Estimates from a network trained on simulations for real and hypothetical materials (not simulated directly)

We ran ML-r2SCAN with HSE06 band edges on the Cr3Ga/β-Ga2O3 (-201) contact (remark: this method failed a lab check) and found that its electron barrier is 0.41 eV. We ran ML-r2SCAN with HSE06 band edges on the Ca5Au3/AlSb (001) contact (remark: this method failed a lab check) and found that its electron barrier is 0.51 eV. When the YSi/N-terminated diamond (100) contact is calculated with ML-r2SCAN with HSE06 band edges (remark: this method failed a lab check), the electron barrier is 3.39 eV. We ran ML-r2SCAN with HSE06 band edges on Zr2Cu on ZnS(110) (remark: this method failed a lab check) and found that its electron barrier is 0.97 eV. When Y2C on InGaP2(001) is calculated with ML-r2SCAN with HSE06 band edges (remark: this method failed a lab check), the electron barrier is 0.42 eV. When the Ta5Si3/α-Ga2O3 (0001) contact is calculated with ML-r2SCAN with HSE06 band edges (remark: this method failed a lab check), the electron barrier is 0.51 eV. We ran ML-r2SCAN with HSE06 band edges on HfGa2 on BeTe(110) (remark: this method failed a lab check) and found that its electron barrier is 1.71 eV. We ran ML-r2SCAN with HSE06 band edges on Sc5Sn3 on β-Ga2O3(-201) (remark: this method failed a lab check) and found that its electron barrier is -0.25 eV.